Surrogate-model predictions for known or invented materials

| crystal | symmetry | system | functional | remark | result |
|---|---|---|---|---|---|
| AgScGeS3 | P1 | - | ML-r²SCAN+rVV10 | - | orientation-averaged linear expansion coefficient α(300 K) 11.6 ppm/K |
| interface of In0.25Ga0.75As0.1875Sb0.8125 with In0.75Al0.0625Ga0.1875As (substrate: InAs0.8125P0.1875(001)) | - | - | ML-HSE06+SOC | this method failed a lab check | electron barrier from In0.25Ga0.75As0.1875Sb0.8125 into In0.75Al0.0625Ga0.1875As -0.54 eV |
| MgHg3Te4 | I-42m | Hg on Te's site, in the growth that favours it most | ML-r²SCAN+rVV10 with HSE06 band edges | further charges may be stable | defect formation enthalpy with the Fermi energy at midgap 1.14 eV |
| Ba2ZrO4 | I4/mmm | Ni on Zr's site | an ML model of the study of a defect (r²SCAN, against HSE06's band edges, with one trapped carrier's self-interaction removed) | further charges may be stable | defect formation energy (DFE) with E_F at the center of the band gap, under defect-favoring growth conditions 0.05 eV |
| HoTa5Mn2Si2Mo4 | I4/mmm | - | ML-r2SCAN | - | ρ(300 K) 52 μΩ-cm |
| Hg3BeS4 | I-42m | - | ML-r2SCAN | without LO-TO splitting | maximum zone-center phonon frequency (no LO-TO splitting) 477 cm⁻¹ |
| calcium manganese sulfide (CaMnS2) | Pmmn | - | ML-r2SCAN | - | formation enthalpy -1.72 eV/atom |
| copper manganese sulfide (CuMnS2) | C2/m | - | ML-r2SCAN | - | formation enthalpy -0.65 eV/atom |
| Ag(111)/LaPO4(010) (monazite type) stack | - | - | ML-r²SCAN+rVV10 with HSE06 band edges | - | electron injection barrier 3.60 eV |
| Ba-Ge-W-O glass (cation ratio Ba:Ge:W = 58:37:5) | - | - | ML-r²SCAN with HSE06's shift | a learned potential made the glass; this method failed a lab check | estimated Tauc-plot optical bandgap 4.68 eV |
| intermetallic La2NbNi2Ru | I41/a | - | ML-r2SCAN | - | estimated band gap 0.00 eV |
| Ca3Cu2Zn2As4 | P-3m1 | Tb on Ca's site, in the growth that favours it most | ML-r²SCAN with HSE06 band edges | further charges may be stable | defect formation enthalpy with the Fermi energy at midgap 0.98 eV |